Machine-learning estimates for materials that may not exist.

- NaFeC (P42/mmc): ML-r2SCAN meta-GGA estimated E_g 0.00 eV
- platinum, isolated Au impurity: ML-r2SCAN meta-GGA enthalpy of dissolution of the solute from its elemental form 0.22 eV
- AcPO4 (Cmmm), temperature: 300: ML-r2SCAN meta-GGA r2SCAN-BTE orientationally averaged lattice thermal conductivity at 300 K in the isotopically pure limit 6.5 W/m·K
- molybdenum trisulphide(101) (Pm), from the bulk band edges: ML-HSE06 hybrid DFT valence band maximum below the vacuum level 5.62 eV
- Y7SbS5 (Cmcm): ML-r2SCAN+rVV10 ΔH_f -2.01 eV per atom
- Ba4PbZr2PoO12 (R3): ML-r2SCAN meta-GGA (remark: without LO-TO splitting) highest phonon wavenumber at q = 0 (without LO–TO splitting) 731 cm^-1
- Sc2(SeO3)2(SeO4) (P21/c), F replacing O (F_{O}): ML-HSE06 hybrid DFT (remark: further charges may be stable) ε(+1/0) − E_v 2.71 eV
- Fm-3m HfN(100) on Cmc21 Ag2GeS3(010): ML-r2SCAN+rVV10 with HSE06 band edges (remark: this method failed a lab check) Schottky barrier Φ_n 0.47 eV
- amorphous As73Ta21Al6 oxynitride with 19% N: an ML model of a learned potential mass density ρ_m 4.75 g cm⁻³
- Ba2SrSi6Pd6 (Pbcn): ML-r2SCAN meta-GGA (remark: without LO-TO splitting) highest phonon wavenumber at q = 0 (without LO–TO splitting) 403 cm^-1
- Ni2SnAs (P-6m2): ML-r2SCAN, from the Fermi surface direction-averaged plasma frequency 6.28 eV
- ScTe(10-10) deposited on Lu2WO6(100): ML-r2SCAN+rVV10 (remark: this method failed a lab check) interfacial work of separation 1.16 J/m2
- ML GeS contacted by IrO2(110): ML-r2SCAN+rVV10 with HSE06 band edges (remark: this method failed a lab check) Schottky barrier Φ_n 1.40 eV
- Eu3IrPt2Sn3 (P-62m): ML-r2SCAN meta-GGA compression modulus 91 GPa
- In0.4375Al0.375Ga0.1875As0.875Sb0.125/In0.25Al0.75As0.3125Sb0.6875 on GaSb(110): ML-HSE06 + SOC (remark: this method failed a lab check) barrier height for holes going from In0.4375Al0.375Ga0.1875As0.875Sb0.125 to In0.25Al0.75As0.3125Sb0.6875 -0.12 eV
- crystalline NbAlN2/amorphous SiO2: ML-r2SCAN meta-GGA (remark: a learned potential made the glass) unrelaxed W_sep 1.80 J/m2
- Cu9In2Sn (P4/mmm): ML-r2SCAN meta-GGA estimated E_g 0.00 eV
- P-3m1 HfTe2(0001) on P212121 BaGeO3(001): ML-r2SCAN+rVV10 with HSE06 band edges (remark: this method failed a lab check) Schottky barrier Φ_n 3.43 eV
- ErNiSb(110) deposited on cubic ZnS(110): ML-r2SCAN+rVV10 (remark: this method failed a lab check) interfacial work of separation 1.09 J/m2
- ZnO(0001) contacted by Ta2Ni: ML-r2SCAN meta-GGA γ_int -1.97 J/m2
- BiSn5Te4(103) (I4/mmm): ML-RPBE ΔE_ads(CH3) at the RPBE level 1.14 eV
- In2TeS4 (P42/mcm): ML-r2SCAN meta-GGA high-frequency dielectric constant 6.84
- glassy Mo80Zr20 (at.%): ML-r2SCAN meta-GGA (remark: a learned potential made the glass; the modulus is about 15% above a fully relaxed glass's) modulus of elasticity 128 GPa
- Ge19H20O (Pm-3m), O vacancy defect (Vac_{O}): ML-r2SCAN+rVV10 with HSE06 band edges (remark: further charges may be stable) acceptor ionization energy (0/−1) 1.95 eV
- PdGa(110) (Pm-3m): ML-DFT (PBEsol) work function φ 4.84 eV
- In2AsP(001) contacted by Ti5Ge3: ML-r2SCAN meta-GGA γ_int 0.06 J/m2
- stannous oxide (Pnma): ML-r2SCAN+rVV10 (remark: without LO-TO splitting) highest phonon wavenumber at q = 0 (without LO–TO splitting) 520 cm^-1
- CuAl2(101) deposited on HfW2(110): ML-r2SCAN+rVV10 (remark: this method failed a lab check) interfacial work of separation 4.37 J/m2
- Li6InN3 (P-1), temperature: 300: ML-r2SCAN meta-GGA r2SCAN-BTE orientationally averaged lattice thermal conductivity at 300 K in the isotopically pure limit 3.15 W/m·K
- Ba6P2S3 (P-3m1): ML-r2SCAN+rVV10 estimated E_g 1.13 eV
- SnNiSi (P4/nmm): ML-r2SCAN meta-GGA unscreened plasma frequency ω_p from the r²SCAN functional 6.26 eV
- CuAu(101) deposited on LaScO3(100): ML-r2SCAN+rVV10 with HSE06 band edges Schottky barrier Φ_n 2.77 eV